Surrogate-model predictions

compound & symmetry & case & functional & remark & result \\
\hline
α-Al2O3 & R-3c & In on Al's site next to Y on Al's site & ML-estimated HSE06 & shallow levels aren't counted & (+/0) thermodynamic transition level above the valence band edge 0.51 eV \\
monoclinic HfO$_2$ & #14 & defect pair of a W atom occupying a Hf lattice site and a Hf self-interstitial (W$_\text{Hf}$–Hf$_\text{i}$) & ML-predicted HSE06 & shallow levels aren't counted & (3+/2+) thermodynamic transition level above the valence band edge 3.5 eV \\
wurtzite ZnO & - & defect pair of a Ge atom occupying a Zn lattice site and a Mo atom occupying a Zn lattice site (Ge$_\text{Zn}$–Mo$_\text{Zn}$) & surrogate HSE06 & shallow levels aren't counted & (5+/4+) thermodynamic transition level above the valence band edge 0.35 eV \\
beta-Ga$_2$O$_3$ & #12 & defect pair of a Nb atom occupying a Ga lattice site and a S atom occupying an O lattice site (Nb$_\text{Ga}$–S$_\text{O}$) & ML-predicted HSE06 & shallow levels aren't counted & (+/0) thermodynamic transition level above the valence band edge 3.45 eV \\
hafnium zirconium oxide HfZrO$_4$ & #7 & defect pair of an As atom occupying an O lattice site and a Ca atom occupying a Hf lattice site (As$_\text{O}$–Ca$_\text{Hf}$), atomically ordered alloy & ML-predicted HSE06 & shallow levels aren't counted & (3+/+) thermodynamic transition level above the valence band edge 2.18 eV \\
2H-MoS2 & P63/mmc & Be on Mo's site next to In on Mo's site & surrogate HSE06 & shallow levels aren't counted & (2-/3-) thermodynamic transition level above the valence band edge 1 eV \\
wurtzite AlN & - & defect pair of a W atom occupying an Al lattice site and the Al vacancy (W$_\text{Al}$–V$_\text{Al}$) & estimated HSE06 & shallow levels aren't counted & (2+/+) thermodynamic transition level above the valence band edge 1.11 eV \\